{"formula": "silicon lanthanum oxide glass (La/(Si+La) = 0.21)", "xc": "an ML model of a learned potential", "density [g/cm³]": 3.07}
{"formula": "Ge–Te–Se–S glass (29 at.% Ge, 9 at.% Te, 50 at.% Se and 12 at.% S)", "xc": "an ML model of a learned potential", "density [g/cm³]": 3.88}
{"formula": "Si-Mg-O-N glass (cation ratio Si:Mg = 71:29, N/(N+O) = 0.32)", "xc": "an ML model of a learned potential", "density [g/cm³]": 2.68}
{"formula": "Ga–Se–S glass (71 at.% Ga, 7 at.% Se and 22 at.% S)", "xc": "an ML model of a learned potential", "density [g/cm³]": 4.36}
{"formula": "amorphous As63Mg37 oxide", "xc": "an ML model of a learned potential", "density [g/cm³]": 3.51}
{"formula": "ScSiMgOx glass (Sc:Si:Mg = 53:42:5)", "xc": "an ML model of a learned potential", "density [g/cm³]": 3.11}
{"formula": "Si-Sc-O-N glass (cation ratio Si:Sc = 61:39, N/(N+O) = 0.21)", "xc": "an ML model of a learned potential", "density [g/cm³]": 2.97}
{"formula": "Si–As–Se–S glass (10 at.% Si, 33 at.% As, 24 at.% Se and 33 at.% S)", "xc": "an ML model of a learned potential", "density [g/cm³]": 3.19}
{"formula": "amorphous Te44Ge5Se51", "xc": "an ML model of a learned potential", "density [g/cm³]": 4.93}
{"formula": "amorphous As58Ti31Al11 oxynitride with 21% N", "xc": "an ML model of a learned potential", "density [g/cm³]": 4.03}
{"formula": "YMgScOx glass (Y:Mg:Sc = 41:34:25)", "xc": "an ML model of a learned potential", "density [g/cm³]": 4.21}
{"formula": "amorphous Si83Y17 oxide", "xc": "an ML model of a learned potential", "density [g/cm³]": 2.64}
{"formula": "SiYOx glass (Si:Y = 70:30)", "xc": "an ML model of a learned potential", "density [g/cm³]": 3.10}
{"formula": "Ge–Sb–Te–Se glass (7 at.% Ge, 24 at.% Sb, 10 at.% Te and 59 at.% Se)", "xc": "an ML model of a learned potential", "density [g/cm³]": 4.97}
{"formula": "amorphous Si14As6Te80", "xc": "an ML model of a learned potential", "density [g/cm³]": 5.12}
{"formula": "Si-Al-O-N glass (cation ratio Si:Al = 74:26, N/(N+O) = 0.19)", "xc": "an ML model of a learned potential", "density [g/cm³]": 2.52}
{"formula": "Si–Sb–Te–Se glass (7 at.% Si, 27 at.% Sb, 19 at.% Te and 47 at.% Se)", "xc": "an ML model of a learned potential", "density [g/cm³]": 4.90}
{"formula": "Si-Al-O-N glass (cation ratio Si:Al = 75:25, N/(N+O) = 0.19)", "xc": "an ML model of a learned potential", "density [g/cm³]": 2.51}
{"formula": "amorphous As42Ge16S42", "xc": "an ML model of a learned potential", "density [g/cm³]": 3.41}
{"formula": "La-Si-O-N glass (cation ratio La:Si = 75:25, N/(N+O) = 0.12)", "xc": "an ML model of a learned potential", "density [g/cm³]": 5.53}
{"formula": "amorphous La43Sb37Mg20 oxide", "xc": "an ML model of a learned potential", "density [g/cm³]": 5.19}
{"formula": "Si-Sc-O-N glass (cation ratio Si:Sc = 85:15, N/(N+O) = 0.22)", "xc": "an ML model of a learned potential", "density [g/cm³]": 2.61}
{"formula": "AlMgTaOx glass (Al:Mg:Ta = 48:31:21)", "xc": "an ML model of a learned potential", "density [g/cm³]": 4.49}
{"formula": "Si–Sb glass (28 at.% Si and 72 at.% Sb)", "xc": "an ML model of a learned potential", "density [g/cm³]": 5.18}
{"formula": "amorphous Si82Zr11Ti7 oxynitride with 6% N", "xc": "an ML model of a learned potential", "density [g/cm³]": 2.54}
{"formula": "amorphous Si87Re13 oxynitride with 32% N", "xc": "an ML model of a learned potential", "density [g/cm³]": 3.16}
{"formula": "LaYSiOx glass (La:Y:Si = 51:37:12)", "xc": "an ML model of a learned potential", "density [g/cm³]": 5.37}
{"formula": "Si-Al-O-N glass (cation ratio Si:Al = 87:13, N/(N+O) = 0.07)", "xc": "an ML model of a learned potential", "density [g/cm³]": 2.31}
{"formula": "As–S glass (18 at.% As and 82 at.% S)", "xc": "an ML model of a learned potential", "density [g/cm³]": 2.40}
{"formula": "Ge–Si–Te–S glass (42 at.% Ge, 17 at.% Si, 20 at.% Te and 21 at.% S)", "xc": "an ML model of a learned potential", "density [g/cm³]": 3.99}
{"formula": "Ge–Sb–S glass (15 at.% Ge, 10 at.% Sb and 75 at.% S)", "xc": "an ML model of a learned potential", "density [g/cm³]": 2.72}
{"formula": "Ge–Sb–Te glass (23 at.% Ge, 11 at.% Sb and 66 at.% Te)", "xc": "an ML model of a learned potential", "density [g/cm³]": 5.58}